Surrogate-model predictions

## 4H-SiC, Au<sub>Si</sub>–Si<sub>C</sub>
estimated HSE06 results
remark: shallow levels aren't counted
(+3/+2) thermodynamic transition level above the valence band edge: 0.18 eV

## α-Al<sub>2</sub>O<sub>3</sub>, Re<sub>Al</sub>–Cu<sub>i</sub>
estimated HSE06 results
remark: shallow levels aren't counted
(+6/+5) thermodynamic transition level above the valence band edge: 0.13 eV